None of the values below was calculated or measured; each is a machine-learned estimate of what the named method would yield. Some random noise has been added.

For the binding energy (cost of moving the two defects far apart, all species neutral) for a single Zr interstitial with a substitutional Re atom as its nearest neighbour in Si (Fd-3m), the surrogate HSE06 value is 2.0 eV.
Surrogate HSE06 puts the interstitial-to-cluster binding energy for interstitial Sc held at the vacancy-dopant cluster BV in silicon (remark: all defects neutral) at about 4.0 eV.
Here the interstitial trapping energy (energy before capture minus energy after, neutral charge states throughout) for the C_i defect held at a dopant-vacancy complex of composition As2V in germanium is given by surrogate HSE06 as 2.38 eV.
In the surrogate HSE06 description of a complex of one vacancy and two Si and two Ga on adjoining lattice sites in Ge (Fd-3m) (remark: all defects neutral), the total binding energy is 1.2 eV.
Here the interstitial trapping energy for the Hf_i defect held at the dopant-decorated vacancy As4V in silicon (remark: all defects neutral) is given by surrogate HSE06 as 1.89 eV.
Surrogate HSE06 predicts the defect-pair binding energy for SiGe, ordered as zinc blende (the real alloy is random) containing the Fe_i defect and the Ba_Si substitutional defect as nearest neighbours (remark: all defects neutral) to be 2.0 eV.
We consider a single Zr atom replacing Ge with a single Ru interstitial as its nearest neighbour in SiGe, for which the surrogate HSE06 pair binding strength (energy by which the neutral pair lies below its separate neutral constituents) is 1.9 eV.
With the surrogate HSE06 functional, the pair binding energy (neutral charge states, negative if unbound) for Mn at an interstitial site with Zr on the Si sublattice as its nearest neighbour in SiGe, ordered as zinc blende (the real alloy is random) works out to 0.9 eV.
The value we adopt for the surrogate HSE06 incremental interstitial binding energy of the Co_i defect attached to the Bi2V complex in germanium (remark: all defects neutral) is about 2.02 eV.
Surrogate HSE06 predicts the total binding energy for a vacancy whose nearest neighbours include two Sb and two Mg in Ge (Fd-3m) (remark: all defects neutral) to be 5.76 eV.
As for a vacancy decorated with three B and one As on adjacent substitutional sites in germanium, the total binding energy (fully separated minus clustered, neutral charge states throughout) with surrogate HSE06 comes out at 2.0 eV.
The table lists the surrogate HSE06 binding energy (cost of moving the two defects far apart, all species neutral) for a complex of substitutional Br on the Si site and one Mg atom in place of a host Ge atom at nearest-neighbour separation in SiGe, ordered as zinc blende (the real alloy is random) as 3.0 eV.
Applied to SiGe, ordered as zinc blende (the real alloy is random) containing Ru on the Ge sublattice and one Co atom in an interstitial position as nearest neighbours, surrogate HSE06 gives the pair binding energy (neutral charge states, negative if unbound) as 1.6 eV.
In this work, the total binding energy (neutral cluster relative to all its separate neutral parts, positive if bound) for a vacant site bordered by three Bi and one Se in substitutional positions in silicon at the surrogate HSE06 level is 7.9 eV.
Using surrogate HSE06, we find that the pair binding energy (neutral charge states, negative if unbound) for a defect pair in SiGe, ordered as zinc blende (the real alloy is random) with an interstitial Co atom next to a single Bi atom replacing Ge is 0.23 eV.
